Machine-learning estimates, not calculations

| Compound | Space group | Case | Theory | Result |
|---|---|---|---|---|
| AlN (aluminum nitride) | - | carbon–carbon complex (C_Al–C_i) | ML-predicted HSE | binding energy (positive if they attract) (between neutral defects) 4.4 eV |
| InGaZnO4 | P2/m | B on Zn's site next to interstitial Co, an ordered alloy | ML-estimated HSE | binding energy (positive if they attract) (B_Zn(+1) + Co_i(+2) → B_Zn–Co_i(+3)) -0.09 eV |
| anatase (titanium dioxide) | - | beryllium–copper complex (Be_Ti–Cu_i) | ML-estimated HSE | binding energy (positive if they attract) (between neutral defects) 4.68 eV |
| monoclinic ordered Hf0.5Zr0.5O2 | Pc, monoclinic | germanium–vacancy complex (Ge_Zr–V_Zr), long-range-ordered alloy | estimated HSE | binding energy (positive if they attract) (Fermi level at the host's own trapped hole's level) 0.36 eV |